SnSc2Se [Pmmn] by ML-r2SCAN -> visible transmittance T_vis at a film thickness of 10 nm 30.7 %
Ti4Ir2Zn3 [P-6] by ML-r2SCAN -> C44 67.5 GPa
Au2ZrO2 [C2/c] by ML-HSE06 -> estimated Eg^dir (with SOC) 1.21 eV
Si3OTe3 [P63/m] by ML-r2SCAN+rVV10 -> formation energy E_f calculated with spin–orbit coupling (SOC) -0.49 eV atom⁻¹
C16H8Br8I4Se2 [P-1] by ML-r2SCAN + spin-orbit coupling -> spin-splitting strength α in the conduction band 0.0000 eV Å
P212121 Ag2GeO3(001) on R-3c Al2O3(0001) by ML-r2SCAN+rVV10 -> interfacial dipole shift 0.38 eV
Li2HgSeI2 [Cmc21] by ML-r2SCAN+rVV10 and r2SCAN -> maximum e31,f of a clamped film 0.199 C/m²
amorphous La0.78Sc0.22O1.5 by ML-r2SCAN+rVV10 (remark: a learned potential made the glass) -> mean coordination of the cations 6.24
Cu2O3 [P-1] by ML-r2SCAN -> V/N 10.3 Å³ per atom
cubic ZnS (100) deposited on KF (100) by ML-r2SCAN+rVV10 -> minimum distance across the interface d_min 2.01 Å
Ru2Ag4GaSi3 [P-4m2] by ML-r2SCAN -> reflectance at 550 nm 46.7 %
PtZnBa3O6 [R-3c], F_O by ML-DD-RSH-CAM (remark: further charges may be stable) -> transition level ε(+1/0) measured down from the CBM 2.72 eV